- B2O3(01-11) contacted by NbGe2(0001): ML-r2SCAN+rVV10 with HSE06 band edges (remark: this method failed a lab check) Schottky barrier height for electrons 3.13 eV
- ScF3(110) contacted by Co2FeGa(110): ML-r2SCAN+rVV10 with HSE06 band edges (remark: this method failed a lab check) Schottky barrier height for electrons 2.50 eV
- CaCl2(010) contacted by NbP(001): ML-r2SCAN+rVV10 with HSE06 band edges (remark: this method failed a lab check) Schottky barrier height for electrons 2.42 eV
- Fm-3m Pd(110) on P21/m ZrS3(001): ML-r2SCAN+rVV10 with HSE06 band edges (remark: this method failed a lab check) Schottky barrier height for electrons 0.35 eV
- Cu2HgGeS4(001) contacted by Ni3Se2(10-11): ML-r2SCAN+rVV10 with HSE06 band edges (remark: this method failed a lab check) Schottky barrier height for electrons 0.28 eV
- hexagonal GaN(10-10) contacted by NiSi2(110): ML-r2SCAN+rVV10 with HSE06 band edges (remark: this method failed a lab check) Schottky barrier height for electrons 0.94 eV
- HoNiSb(110) contacted by Pd5B2(100), lattice match 2: ML-r2SCAN+rVV10 with HSE06 band edges (remark: this method failed a lab check; 4f levels left out) Schottky barrier height for electrons 0.25 eV
- Pr2O2Te(101) contacted by WN(10-10): ML-r2SCAN+rVV10 with HSE06 band edges (remark: this method failed a lab check; 4f levels left out) Schottky barrier height for electrons 2.44 eV
- HfGeO4(001) contacted by Ti3Al(0001): ML-r2SCAN+rVV10 with HSE06 band edges (remark: this method failed a lab check) Schottky barrier height for electrons 1.42 eV
- Ca3BN3(110) contacted by Na(110): ML-r2SCAN+rVV10 with HSE06 band edges (remark: this method failed a lab check) Schottky barrier height for electrons 0.08 eV
- MgS(100) contacted by TiN(100): ML-r2SCAN+rVV10 with HSE06 band edges (remark: this method failed a lab check) Schottky barrier height for electrons 0.90 eV
- t-ZrO2(100) contacted by TaN(11-20) [P-62m], lattice match 2: ML-r2SCAN+rVV10 with HSE06 band edges (remark: this method failed a lab check) Schottky barrier height for electrons 2.93 eV